ML estimates for real and hypothetical materials:

ML-r²SCAN predicts that Pd and Ti on each other's sites in AsPd8Ti2 [Immm] (charge: 0) has a ΔE for site exchange of a nearby atom pair of 1.18 eV. ML-r²SCAN predicts that Ni and Mg on each other's sites in MgNi2V [P4/mmm] (charge: 0) has a ΔE for site exchange of a nearby atom pair of 1.02 eV. ML-r²SCAN predicts that Bi and Si on each other's sites in Gd5Si2Bi [I4/mcm] (charge: 0) has a ΔE for site exchange of a nearby atom pair of 0.83 eV. ML-r²SCAN predicts that Au and Li on each other's sites in Ag5Au4Li [Cmmm] (charge: 0) has a ΔE for site exchange of a nearby atom pair of 0.15 eV. ML-r²SCAN gives Sn and Zn on each other's sites in O8Sn3Zn2 [P4332] (charge: 0) a ΔE for site exchange of a nearby atom pair of 1.26 eV. ML-r²SCAN gives Al and Mg on each other's sites in La5Mg4Al [P4/mmm] (charge: 0) a ΔE for site exchange of a nearby atom pair of 0.04 eV. ML-r2SCAN+rVV10 predicts that Te and Zn on each other's sites in InTe6Zn5 [P3m1] (charge: 0) has a ΔE for site exchange of a nearby atom pair of 2.95 eV. ML-r²SCAN predicts that Ni and Zr on each other's sites in Zr2Ni12P7 [P-6] (charge: 0) has a ΔE for site exchange of a nearby atom pair of 2.29 eV.